Machine-learning estimates, not calculations

formula; symmetry; system; method; result
Ge; -; -1 state of diffusing P interstitials, diamond-cubic; ML-r2SCAN; migration energy 0.66 eV
hafnon, HfSiO4; -; Fe on interstitial sites carrying total charge +1; surrogate r2SCAN; activation energy for migration 0.53 eV
ZnO; P63mc; Te atom at an interstitial site with charge +2, wurtzite; ML-predicted HSE06; kinetic barrier to long-range diffusion 0.9 eV
SiC; F-43m; Sc_Si with a neighbouring V_Si [0], 3C; ML-predicted HSE06; energy barrier for diffusion (excluding formation) 5.97 eV
wurtzite GaN; -; mobile interstitial H with charge -1; estimated r2SCAN; migration barrier 1.68 eV
Si2N2O; Cmc21; migration of interstitial palladium, orthorhombic, charge +2; ML-r2SCAN; migration barrier 0.55 eV
rhombohedral YOF; -; substitutional Li on the Y sublattice diffusing with a Y vacancy, q = -5; ML-HSE06; migration energy 2.38 eV
Ta; Im-3m; Mg migration by the vacancy mechanism, bcc, on Ta's site, paired with a vacancy of Ta; ML-estimated r2SCAN; long-range migration barrier 0.75 eV